tetragonal NbRb2OCl5 (I4mm, No. 107) by ML-r2SCAN+rVV10 shifted to the HSE06 gap → index of refraction along c at a wavelength of 589 nm 1.88
orthorhombic AuGa2N3 (gold gallium nitride) (Cmc21, No. 36) by ML-r2SCAN shifted to the HSE06 gap → index of refraction along c at a wavelength of 589 nm 2.77
C4H8N2NiO6 (P21/c) by ML-r2SCAN+U shifted to the HSE06 gap → index of refraction along c at a wavelength of 589 nm 1.60
tetragonal NiLu2PdO5 (nickel lutetium palladium oxide) (P4/mbm, No. 127) by ML-r2SCAN shifted to the HSE06 gap → index of refraction along c at a wavelength of 589 nm 2.35
trigonal AgBe2Li3F8 (silver beryllium lithium fluoride) (P-3m1, No. 164) by ML-r2SCAN shifted to the HSE06 gap → index of refraction along c at a wavelength of 589 nm 1.42
hexagonal Na2K4AsP (P-6m2, No. 187) by ML-r2SCAN+rVV10 shifted to the HSE06 gap → index of refraction along c at a wavelength of 589 nm 3.06
tetragonal CdSrAsF (P4/nmm, No. 129) by ML-r2SCAN shifted to the HSE06 gap → index of refraction along c at a wavelength of 589 nm 2.96
rhombohedral KSbNb2O8 (R-3, No. 148) by ML-r2SCAN shifted to the HSE06 gap → index of refraction along c at a wavelength of 589 nm 1.88
trigonal Y2Cs2SeS3 (P3m1, No. 156) by ML-r2SCAN+rVV10 shifted to the HSE06 gap → index of refraction along c at a wavelength of 589 nm 2.28
tetragonal MnYAsO (P4/nmm, No. 129) by ML-r2SCAN shifted to the HSE06 gap → index of refraction along c at a wavelength of 589 nm 3.29
tetragonal Sc2WO6 (scandium tungsten oxide) (P42/mnm, No. 136) by ML-r2SCAN shifted to the HSE06 gap → index of refraction along c at a wavelength of 589 nm 2.33
orthorhombic Ra4OS3 (Pmm2, No. 25) by ML-r2SCAN+rVV10 shifted to the HSE06 gap → index of refraction along c at a wavelength of 589 nm 2.16
Sr21Hf4Ir8O45 (P21) by ML-r2SCAN shifted to the HSE06 gap → index of refraction along c at a wavelength of 589 nm 2.09
RhAlCr2O6 (R3) by ML-r2SCAN+U shifted to the HSE06 gap → index of refraction along c at a wavelength of 589 nm 2.41
monoclinic Nd2IBr4Cl (P21, No. 4) by ML-r2SCAN+rVV10 shifted to the HSE06 gap → index of refraction along c at a wavelength of 589 nm 2.10
trigonal lanthanum(III) oxide (La2O3) (P-3m1, No. 164) by ML-r2SCAN shifted to the HSE06 gap → index of refraction along c at a wavelength of 589 nm 2.06
trigonal cesium hexachlorohafnate (Cs2HfCl6) (P-31m, No. 162) by ML-r2SCAN+rVV10 shifted to the HSE06 gap → index of refraction along c at a wavelength of 589 nm 1.76
rhombohedral I3Na2AgBi2 (R-3m, No. 166) by ML-r2SCAN shifted to the HSE06 gap + spin-orbit coupling → index of refraction along c at a wavelength of 589 nm 3.06
CrIrBr6 (C2) by ML-r2SCAN+U+rVV10 shifted to the HSE06 gap → index of refraction along c at a wavelength of 589 nm 2.45
orthorhombic Cs2MoSe4 (cesium molybdenum selenide) (Pnma, No. 62) by ML-r2SCAN+rVV10 shifted to the HSE06 gap → index of refraction along c at a wavelength of 589 nm 3.06
NiGeO3 (Pna21) by ML-r2SCAN+U shifted to the HSE06 gap → index of refraction along c at a wavelength of 589 nm 1.95
orthorhombic Na2PbUF8 (sodium lead uranium fluoride) (Pmmm, No. 47) by ML-r2SCAN+U shifted to the HSE06 gap → index of refraction along c at a wavelength of 589 nm 1.60
triclinic K7LiNi8As8 (potassium lithium nickel arsenide) (P1, No. 1) by ML-r2SCAN+rVV10 shifted to the HSE06 gap → index of refraction along c at a wavelength of 589 nm 3.28
Fr2SrF4 (Cmce) by ML-r2SCAN shifted to the HSE06 gap → index of refraction along c at a wavelength of 589 nm 1.53